Surrogate-model predictions

Au(100) on NaTlO2(10-14); surrogate r2SCAN+rVV10 (remark: this method failed a lab check: work of separation); W_sep: 0.95 J/m^2
LaMg(100) on CoPt(100); surrogate r2SCAN+rVV10; W_sep: 4 J/m^2
Ni3B(001) on β-W(100); surrogate r2SCAN+rVV10; W_sep: 5.67 J/m^2
Ti2N(111) on BaAu2O4(112); surrogate r2SCAN+rVV10 (remark: this method failed a lab check: work of separation); W_sep: 5.82 J/m^2
RuB2(110) covered by Re(0001); surrogate r2SCAN+rVV10 (remark: this method has passed no lab check, and failed one on pairs that react); W_sep: 5.04 J/m^2
Fm-3m Pb(100) on P-62m Pt2Ge(10-11); surrogate r2SCAN+rVV10; W_sep: 2.09 J/m^2
BaO(001) covered by K(110); surrogate r2SCAN+rVV10 (remark: this method failed a lab check: a work of adhesion's change between two substrates); W_sep: 0.24 J/m^2
TlSbTe2(0001) on Sb2Te3(0001); surrogate r2SCAN+rVV10; W_sep: 0.31 J/m^2
P63/mmc V2AlC(0001) on P63/mmc CuAlO2(11-20); surrogate r2SCAN+rVV10 (remark: this method failed a lab check: work of separation); W_sep: 2.36 J/m^2
TmMg(110) on RbH(110); surrogate r2SCAN+rVV10 (remark: this method failed a lab check: work of separation); W_sep: 0.88 J/m^2
N-terminated ε-TaN-type TaN(11−21) covered by Pd(111); surrogate r2SCAN+rVV10 (remark: this method has passed no lab check, and failed one on pairs that react); W_sep: 3.14 J/m^2
Cr3C2(001) on CuScO2(11-20); surrogate r2SCAN+rVV10 (remark: this method failed a lab check: work of separation); W_sep: 1.96 J/m^2
Zr3AlN(021) on PdAs2(100); surrogate r2SCAN+rVV10; W_sep: 3.29 J/m^2
Fm-3m VH2(110) on I-42d ZnGeAs2(101); surrogate r2SCAN+rVV10 (remark: this method failed a lab check: work of separation); W_sep: 1.16 J/m^2
Cu(100) on W5Si3(110); surrogate r2SCAN+rVV10; W_sep: 3.82 J/m^2
Im-3m Na(111) on Fd-3m YRh2(110); surrogate r2SCAN+rVV10; W_sep: 1.45 J/m^2
Ti-terminated Ti2SnC(0001) covered by CoAl(110); surrogate r2SCAN+rVV10 (remark: this method has passed no lab check, and failed one on pairs that react); W_sep: 4.66 J/m^2
WN(10-12) on HfC(100); surrogate r2SCAN+rVV10; W_sep: 3.33 J/m^2
SrHfO3(001) on cubic PbTiO3(110); surrogate r2SCAN+rVV10; W_sep: 2.93 J/m^2
Pd(001) on Ta-ended TaB2(0001) (aluminium diboride structure); surrogate r2SCAN+rVV10 (remark: this method has passed no lab check, and failed one on pairs that react); W_sep: 5.82 J/m^2
LiO(0001) on BiOBr(001); surrogate r2SCAN+rVV10; W_sep: 0.41 J/m^2
P-62m Pd2Ge(11-21) on F-43m AlSb(110); surrogate r2SCAN+rVV10 (remark: this method failed a lab check: work of separation); W_sep: 1.4 J/m^2
Li(100) on Zr3Si(100); surrogate r2SCAN+rVV10; W_sep: 1.81 J/m^2
RbCl(100) on Ca3SnO(110); surrogate r2SCAN+rVV10; W_sep: 0.45 J/m^2
Sr3As4(110) on AgIn5Se8(001); surrogate r2SCAN+rVV10; W_sep: 0.73 J/m^2
CoPt(100) on Li2AgSb(110); surrogate r2SCAN+rVV10 (remark: this method failed a lab check: work of separation); W_sep: 2.56 J/m^2
V2C(110) on LaOF(100); surrogate r2SCAN+rVV10 (remark: this method failed a lab check: work of separation); W_sep: 1.96 J/m^2
Fm-3m Au(100) on R3m InGaZnO4(11-20); surrogate r2SCAN+rVV10 (remark: this method failed a lab check: work of separation); W_sep: 1.1 J/m^2
ZrTe(10-11) on NdAlO3(10-14); surrogate r2SCAN+rVV10 (remark: this method failed a lab check: work of separation); W_sep: 1.75 J/m^2
VB2(10-12) on PbS(100); surrogate r2SCAN+rVV10 (remark: this method failed a lab check: work of separation); W_sep: 2.43 J/m^2
Ag2SiS3(001) on InI(010); surrogate r2SCAN+rVV10; W_sep: 0.41 J/m^2
Sc-terminated ScB2(11−21) covered by Ag(001); surrogate r2SCAN+rVV10 (remark: this method has passed no lab check, and failed one on pairs that react); W_sep: 1.84 J/m^2